{"compound": "GaB26As27", "space_group": "#5", "system": "(100) surface", "method": "ML-r²SCAN", "ionization energy [eV]": 5.1}
{"compound": "AlHg2NaTe4", "space_group": "#121", "system": "(101) surface", "method": "ML-r²SCAN+rVV10", "ionization energy [eV]": 5.3}